We used a machine-learned model to estimate what the named method would give for every value below; these are not calculations or measurements. Some random noise has been added.

Question: For S on P's site next to interstitial Zr in zinc-blende GaP (F-43m), what is the pairing energy for neutral pair from neutral constituents (positive = bound) in ML-predicted HSE06? Answer: 0.6 eV.
Applied to a bromine-on-oxygen substitution next to a tellurium-on-oxygen substitution in cubic MgO (Fm3̄m), ML-predicted HSE06 gives the association energy for neutral defects (positive if bound) as 0.3 eV.
Using ML-predicted HSE06, we find that the E_bind (neutral defects, positive if bound) for a pair made of interstitial fluorine and substitutional phosphorus on the oxygen site in rutile SnO₂ is 3.33 eV.
With exchange and correlation described by ML-predicted HSE06, the association energy (neutral defects, positive = bound) for a nearest-neighbor Si(As)–Au(i) pair in CuAu-I ordered InGaAs2 (P-4m2, no. 115, ordered alloy phase) is about 0.7 eV.
Result for the complex formed by a substitutional Nb impurity and a substitutional Sn impurity in diamond (carbon), ML-predicted HSE06 level, binding energy (positive if they attract) (between neutral defects): -0.1 eV.
Based on ML-predicted HSE06, the neutral-state binding energy for the product of an added B atom on top of the layer falling into an empty Se lattice site in 1L WSe₂ is estimated at 3.20 eV.
